# Predictions of a model fitted to DFT for possibly hypothetical materials (not calculations)

When amorphous Si0.6Sr0.4O0.97Er0.42 on monolayer WSe2 is calculated with ML-r2SCAN with hybrid band edges (remark: a learned potential made the glass; this method failed a lab check; 4f levels left out), the electron injection barrier is 2.52 eV.
When the a-Sc0.8Hf0.2O0.97N0.42–monolayer WSe2 interface is calculated with ML-r2SCAN with hybrid band edges (remark: a learned potential made the glass; this method failed a lab check), the electron injection barrier is 1.70 eV.
We ran ML-r2SCAN with hybrid band edges on the a-MgO0.86P0.1–GaN interface (remark: a learned potential made the glass; this method failed a lab check) and found that its electron injection barrier is 0.71 eV.
We ran ML-r2SCAN with hybrid band edges on the a-Hf0.5Nb0.5O1.37N0.59–4H-SiC interface (remark: a learned potential made the glass; this method failed a lab check) and found that its electron injection barrier is -0.66 eV.
We ran ML-r2SCAN with hybrid band edges on the a-Si0.6Er0.4O1.8–4H-SiC interface (remark: a learned potential made the glass; this method failed a lab check; 4f levels left out) and found that its electron injection barrier is 1.83 eV.
We ran ML-r2SCAN with hybrid band edges on the a-Hf0.9La0.1O1.95–3C-SiC interface (remark: a learned potential made the glass; this method failed a lab check) and found that its electron injection barrier is 2.54 eV.
We ran ML-r2SCAN with hybrid band edges on the a-BaSiO3–monolayer WS2 interface (remark: a learned potential made the glass; this method failed a lab check) and found that its electron injection barrier is 3.24 eV.
When the a-Hf0.6Zr0.4O2–monolayer MoSe2 interface is calculated with ML-r2SCAN with hybrid band edges (remark: a learned potential made the glass; this method failed a lab check), the electron injection barrier is 1.68 eV.
When the a-Be0.8In0.2O1.1–GaN interface is calculated with ML-r2SCAN with hybrid band edges (remark: a learned potential made the glass; this method failed a lab check), the electron injection barrier is 0.72 eV.
When the a-Nb2Si2O9–InSb interface is calculated with ML-r2SCAN with hybrid band edges (remark: a learned potential made the glass; this method failed a lab check), the electron injection barrier is 2.33 eV.
We ran ML-r2SCAN with hybrid band edges on amorphous Hf0.8Al0.2O1.9 on Si3Ge (remark: a learned potential made the glass; this method failed a lab check) and found that its electron injection barrier is 1.89 eV.
We ran ML-r2SCAN with hybrid band edges on the a-B0.8Ga0.2O1.5–4H-SiC interface (remark: a learned potential made the glass; this method failed a lab check) and found that its electron injection barrier is 2.15 eV.
When the a-ScGaO3–GaN interface is calculated with ML-r2SCAN with hybrid band edges (remark: a learned potential made the glass; this method failed a lab check), the electron injection barrier is 1.17 eV.
When the a-Zr0.9Sn0.1O2–GaN interface is calculated with ML-r2SCAN with hybrid band edges (remark: a learned potential made the glass; this method failed a lab check), the electron injection barrier is 0.97 eV.
When the a-Hf0.5Zr0.5O1.71N0.19–GaN interface is calculated with ML-r2SCAN with hybrid band edges (remark: a learned potential made the glass; this method failed a lab check), the electron injection barrier is 1.26 eV.
When the a-Be0.7Si0.3O1.3–monolayer MoTe2 interface is calculated with ML-r2SCAN with hybrid band edges (remark: a learned potential made the glass; this method failed a lab check), the electron injection barrier is 2.67 eV.